Estimated by a model fitted to DFT

polar orthorhombic HfO2, Sc at a Hf site beside a N atom occupying an O site | surrogate HSE06 | complex binding energy with E_F at the host's own trapped hole's level 0.59 eV
bixbyite In2O3 [Ia-3], Ca_In substitutional defect paired with the In monovacancy at nearest-neighbour distance | estimated HSE06 | binding energy associated with Ca_In(-1) + v_In(+1) → Ca_In–v_In(0) 1.2 eV
wurtzite ZnO [P63mc], N-on-O substitution directly beside an extra Cl atom between lattice sites | ML-predicted HSE06 | binding energy (positive if they attract) (N_O(+3) + Cl_i(+1) → N_O–Cl_i(+4)) -0.86 eV
zinc-blende SiGe [F-43m], Sn_Ge-O_i pair, an ordered alloy | ML-estimated HSE06 | pair binding energy for a Fermi level at the conduction band's bottom 0.02 eV
diamond cubic Si [Fd-3m], Cu at an interstitial site adjacent to vanadium at an interstitial site | estimated HSE06 | binding energy (positive if they attract) (between neutral defects) 0.93 eV
4H-SiC [P63mc], complex of N at an interstitial site and Na at an interstitial site at nearest-neighbour separation | ML-HSE06 | pair binding energy at total charge +1 0.59 eV
monoclinic ZrO2 [P21/c], Cd_Zr substitution paired with S replacing an O atom | surrogate HSE06 | pair binding energy (Cd_Zr(0) + S_O(+6) → Cd_Zr–S_O(+6)) 2.37 eV
zinc-blende GaAs [F-43m], nearest-neighbour pair of Sb occupying one Ga site and Ca occupying one Ga site | estimated HSE06 | complex binding energy with E_F at the valence band's top 0.54 eV
2H-WS2 [P63/mmc], N occupying one S site in the first coordination shell of substitutional Mg on the W site | ML-HSE06 | association energy for Mg_W(-1) + N_S(-1) → Mg_W–N_S(-2) 0.04 eV
alpha-Al2O3, Cd in place of one Al atom beside substitutional Ca on the Al sublattice | ML-predicted HSE06 | charge-conserving binding energy for Ca_Al(+1) + Cd_Al(+1) → Ca_Al–Cd_Al(+2) 0.33 eV
HfZrO4 [Pc], N on the O sublattice as a nearest neighbour of an extra C atom between lattice sites, an ordered alloy | surrogate HSE06 | binding energy (positive if they attract) (Fermi level at the host's own trapped hole's level) -2.81 eV
diamond, K on C's site next to Sn on C's site | ML-predicted HSE06 | neutral complex dissociation energy 4.32 eV
alpha-quartz SiO2 [P3221], C_i interstitial next to a F_i interstitial | surrogate HSE06 | reaction energy gain for C_i(+1) + F_i(0) → C_i–F_i(+1) 3.83 eV
zinc-blende InP, Ti-on-In substitution and the Ca_In substitutional defect on neighbouring sites | ML-estimated HSE06 | neutral-state association energy 1.41 eV
rutile SnO2, single C atom replacing O immediately neighbouring one Mg atom in place of a host Sn atom | surrogate HSE06 | binding energy in the neutral charge state 5.79 eV
zinc-blende CdTe [F-43m], F atom occupying a Te site next to a Na atom occupying a Cd site | ML-estimated HSE06 | binding energy (positive if they attract) (F_Te(+1) + Na_Cd(-1) → F_Te–Na_Cd(0)) 1.04 eV
sinoite (Si2N2O), complex of substitutional Si on the O site and Na on the Si sublattice at nearest-neighbour separation | estimated HSE06 | binding energy, neutral complex from neutral partners 6.21 eV
CuAu-type InGaAs2, B_In-Sr_In pair, an ordered alloy | surrogate HSE06 | binding energy (positive if they attract) (Fermi level at mid-gap) 0.29 eV
wurtzite AlN [P63mc], substitutional Li on the Al sublattice paired with interstitial Al | surrogate HSE06 | binding energy (positive if they attract) (Li_Al(-2) + Al_i(+3) → Li_Al–Al_i(+1)) 5.05 eV
β-Ga2O3 [C2/m], substitutional Ag on the Ga sublattice paired with an extra, interstitial Ga atom | ML-predicted HSE06 | binding energy evaluated at the host's own trapped hole's level 0.59 eV
β-Si3N4, Y_Si substitution beside Mg on the Si site | ML-predicted HSE06 | binding energy (positive if they attract) (between neutral defects) 1.19 eV
rhombohedral LaAlO3 [R-3c], 1NN complex of Lu occupying one La site with an extra H atom between lattice sites | ML-HSE06 | complex binding energy for total charge -1 0.13 eV
hexagonal La2O3 [P-3m1], Hf at a site normally held by La directly beside the C_O substitutional defect | ML-HSE06 | pair binding energy (C_O(+4) + Hf_La(+1) → C_O–Hf_La(+5)) 0.59 eV
BN [F-43m], Cd on B's site next to Na on B's site | estimated HSE06 | charge-neutral pair binding energy 1.49 eV